Estimates from a network trained on simulations for materials that may not exist (not simulated directly).

## CuSb (Cmcm, No. 63), (130) face
ML-DFT-r2SCAN results
work function φ: 4.53 eV

## Ni5Sn3 (C2/c, No. 15), (101) face
ML-r²SCAN+rVV10 results
work function φ: 4.68 eV